Rough figures, taken from calculations and perturbed at random

hexagonal GaN, Si_Ga–Fe_Ga center by approximate HSE06 => transition level above valence band (+1/0) 2.4 eV
α-quartz SiO₂, Cuᵢ–N_O center by approximate HSE06 => transition level above valence band (+2/+1) 0.33 eV